Surrogate-model predictions for real and hypothetical materials:

| Crystal | Symmetry | System | Method | Remark | Result |
|---|---|---|---|---|---|
| hexagonal PdCu<sub>2</sub>Te<sub>3</sub> | P6<sub>3</sub>/mmc | - | ML-r2SCAN | - | heat of formation -0.11 eV per atom |
| amorphous S<sub>7</sub>Sb<sub>5</sub>Si<sub>49</sub>Te<sub>39</sub> | - | - | ML-r2SCAN+rVV10 | a learned potential made the glass | per-atom formation energy 0.02 eV per atom |
| tetragonal Ga<sub>2</sub>Sr<sub>5</sub>As | I4/mcm | - | ML-r2SCAN | - | plasma frequency ω<sub>p</sub> 1.62 eV |
| Sc (0001) on top of MgTiO<sub>3</sub> (10−14) (ilmenite type) | - | - | ML-r2SCAN+rVV10 with HSE06 band edges | - | φ<sub>Bn</sub> 0.67 eV |
| orthorhombic AuYGe<sub>2</sub> | Immm | - | ML-r2SCAN | - | heat of formation -0.59 eV per atom |
| rhombohedral Cu<sub>3</sub>SbTe<sub>4</sub> | R3 | - | ML-r2SCAN | - | plasma frequency ω<sub>p</sub> 2.18 eV |
| SrMgZnN2 | P-3m1 | (10-12) surface | ML-r2SCAN | - | surface formation energy 0.90 J/m² |
| Cs3NaSe4 | Immm | - | ML-r2SCAN+rVV10 | - | average electron effective mass 0.60 m_e |
| monoclinic TaNi<sub>2</sub>La<sub>3</sub>O<sub>9</sub> | P2<sub>1</sub>/c | - | ML-r2SCAN | - | hole mass 3.01 m_e |
| amorphous SiLaO<sub>x</sub>N<sub>y</sub> (Si:La = 96:4, O:N = 85:15) | - | - | ML-HSE06 | a learned potential made the glass | predicted E<sub>g</sub> including tail states 4.84 eV |
| KTlZnCl4 | P21/m | - | ML-r2SCAN+rVV10 | - | hole mass 1.72 m_e |
| triclinic Na<sub>3</sub>Ac<sub>2</sub>Ge<sub>2</sub>AuO<sub>9</sub> | P-1 | temperature: 300 | ML-r2SCAN | - | mean κ<sub>lat</sub> at 300 K with no phonon–isotope scattering (r2SCAN phonon BTE) 1.36 W/(m K) |